Machine-learning estimates, not calculations

Task: estimate the ML-predicted HSE06 hybrid DFT result for the As_O-Nᵢ complex in alpha-quartz O₂Si.
Answer: complex binding energy (As_O (q = +2) + Nᵢ (q = +1) ⇌ (As_O–Nᵢ) (q = +3), energy cost of separating the pair) 1.82 eV